Learned estimates of DFT results for materials that may not exist (not first-principles results).

Crystal	Space group	Case	Theory	Surface energy per unit area [J m-2]
ScNi4In	F-43m	(110) surface	ML-DFT-PBEsol	2.01
Sr3Si3O8	C2/m, no. 12	(100) surface	ML-DFT-r2SCAN	0.77
Sr2EuSbAs6P2	C2/m	(001) surface	ML-DFT-r2SCAN	0.44
barium beryllium sulfide BaBe2S3	Cc, no. 9	(11-2) surface	ML-DFT-r2SCAN	0.48
C12H17N3O3	P-1, no. 2	(11-1) surface	ML-r2SCAN+U	0.10
Hg2CdTe3	Cc	(101) surface	ML-DFT-r2SCAN	0.20
Bi7ZrGe8Te20	P3m1, no. 156	(10-12) surface	ML-DFT-r2SCAN	0.23
Hf3CO	P-6m2, no. 187	(0001) surface	ML-DFT-r2SCAN	1.70